Estimates, from a fitted model

compound | ML-estimated second-order elastic constant C12 [GPa]
HoRh2CN2: 120
NaHgBF5: 23.7
Ta0.47Fe0.53: 135
Mn3Al2(GeO4)3: 119
SnMo5P2: 160
Ni0.73Cu0.27: 145
Fe0.2475Co0.7425O: 134
Tb2Zr2O7: 106
Tm0.3Tb0.7: 27.2
Fe1.29Cu2.71: 114
V1.9Fe0.1Al20.2: 55
GdCl3O12: 24.2
Ca4Au2Br3F11: 27.6
Mo3Sb4.8Te2.2: 70
ErCu4Al8: 62
SbTe: 22.3
Cu8.229Pd1.495Pt0.13Sn3.146: 95
Zr2TiW2O12: 96
CsZnAuF6: 25.4
MoCo: 196
Cd2Si: 41.6
BaAg2HIBr2: 21.2
IrC: 181
PbCa0.3Ta0.7O3: 62
Ti0.92Ir0.08C0.91: 132
FeAgPd: 107
Cl6CuSbTl2: 16.0
Ni2.7968S0.2432B0.88W0.08 [Pm-3m]: 166
K2CeCl6 [P-3m1]: 10.6
N0.7Pt3.3: 222
MnH2 (manganese(II) hydride): 42.1
SnP4: 29.0